Surrogate-model predictions

Formula; Method; Remark; Work of separation [J/m²]
Mo (110)/CoSi2 (111) interface; ML-estimated r2SCAN+rVV10; this method has passed no lab check, and failed one on pairs that react; 4.4
Pm-3m Fe4N(111) on F-43m CdTe(100); ML-estimated r2SCAN+rVV10; this method failed a lab check: work of separation; 1.8
AgGaTe2 (101)/YNiSb (110) interface; ML-estimated r2SCAN+rVV10; -; 1.3
Fm-3m LaSe(100) on F-43m CuI(100); ML-estimated r2SCAN+rVV10; this method failed a lab check: work of separation; 0.7
TaNi2 (112)/ZrNi3 (0001) interface; ML-estimated r2SCAN+rVV10; -; 4.2
P63/mmc Zr(0001) on Fd-3m C(111); ML-estimated r2SCAN+rVV10; this method failed a lab check: work of separation; 5.8
Ce (111)/VB (101) interface; ML-estimated r2SCAN+rVV10; this method has passed no lab check, and failed one on pairs that react; 3.4
Pd7Se4 (100)/TaON (100) interface; ML-estimated r2SCAN+rVV10; this method failed a lab check: work of separation; 1.1
MoC (10-10)/SrRuO3 (010) interface; ML-estimated r2SCAN+rVV10; -; 2.8
Pb (001)/Pd2Si (11−21) interface; ML-estimated r2SCAN+rVV10; this method has passed no lab check, and failed one on pairs that react; 1.5
Pt (110)/ZrGe2 (021) interface; ML-estimated r2SCAN+rVV10; -; 4.1
MgTe (10-10)/Mg2PN3 (100) interface; ML-estimated r2SCAN+rVV10; -; 0.6
Pm-3n Nb3Au(111) on R-3m Bi2Se3(0001); ML-estimated r2SCAN+rVV10; this method failed a lab check: work of separation; 2.8
Cu (100)/ZnSnO3 (11-20) interface; ML-estimated r2SCAN+rVV10; this method failed a lab check: work of separation; 1.7
ScB12 (111)/RuO2 (101) interface; ML-estimated r2SCAN+rVV10; -; 3.9
tetragonal YSi2 (001)/CaO (100) interface; ML-estimated r2SCAN+rVV10; this method failed a lab check: work of separation; 0.8
PrCd (111)/AlF3 (0001) interface; ML-estimated r2SCAN+rVV10; this method failed a lab check: work of separation; 1.4
P63/mcm Hf5Ge3(10-10) on Pnma Pd3B(001); ML-estimated r2SCAN+rVV10; -; 4.3
Mg (0001)/MgF2 (101) interface; ML-estimated r2SCAN+rVV10; this method failed a lab check: work of separation; 0.5
Pb (100)/InTe (100) interface; ML-estimated r2SCAN+rVV10; -; 0.6
P63mc CdSe(11-20) on R-3m RbNdO2(10-14); ML-estimated r2SCAN+rVV10; -; 0.7
R-3c Ni3C(10-14) on Fddd InOF(011); ML-estimated r2SCAN+rVV10; this method failed a lab check: work of separation; 1.7
Bi (0001)/Hf-terminated HfB2 (0001) interface; ML-estimated r2SCAN+rVV10; this method has passed no lab check, and failed one on pairs that react; 1.7
Pnnm CrB4(100) on P21/c Ca3WO6(10-1); ML-estimated r2SCAN+rVV10; this method failed a lab check: work of separation; 2.3